* ThGe3 in P63/mmc, (10-11) slab: ML-r2SCAN workfunction 4.25 eV
* Heusler Fe2MnGe, (100) slab: ML-r2SCAN workfunction 4.00 eV
* LiDy2Rh in Fm-3m, (111) slab: ML-PBEsol workfunction 2.83 eV
* LaScRu4 in P6/mmm, (10-11) slab: ML-r2SCAN workfunction 3.24 eV